Machine-learning estimates, not calculations

Calculations on MgSe2(100) grown on InBr(010) with ML-estimated r2SCAN+rVV10 yield a work of separation of 0.36 J/m².
With ML-estimated r2SCAN+rVV10, we obtain for Ti3InN(100) grown on MoSe2(0001) (remark: this method failed a lab check: work of separation) a work of separation of 1.19 J/m².
With ML-estimated r2SCAN+rVV10, we obtain for K2PtS2(001) grown on NaCl(100) a work of separation of 0.26 J/m².
With ML-estimated r2SCAN+rVV10, we obtain for Nd(0001) grown on Pd7Se4(110) a work of separation of 3.12 J/m².
With ML-estimated r2SCAN+rVV10, we obtain for Sm(0001) grown on PtGe(001) a work of separation of 3.24 J/m².
Calculations on AlSb(100) grown on Li2Se(110) with ML-estimated r2SCAN+rVV10 yield a work of separation of 0.59 J/m².
With ML-estimated r2SCAN+rVV10, we obtain for Tb(10-10) grown on Ti5Al2C3(0001) a work of separation of 2.8 J/m².
With ML-estimated r2SCAN+rVV10, we obtain for Li2S(111) grown on LaNbO4(22-1) a work of separation of 0.82 J/m².
Calculations on Sr(001) on LiF(001) (rock salt structure) with ML-estimated r2SCAN+rVV10 (remark: this method failed a lab check: a work of adhesion's change between two substrates) yield a work of separation of 0.24 J/m².
With ML-estimated r2SCAN+rVV10, we obtain for Fm-3m YP(100) on Fm-3m Rh2P(100) a work of separation of 3.74 J/m².
With ML-estimated r2SCAN+rVV10, we obtain for ScPd3(111) grown on Li2S(110) (remark: this method failed a lab check: work of separation) a work of separation of 1.22 J/m².
Calculations on P63/mmc Ta2AlC(0001) on P4/mmm K2PdCl4(100) with ML-estimated r2SCAN+rVV10 (remark: this method failed a lab check: work of separation) yield a work of separation of 1.12 J/m².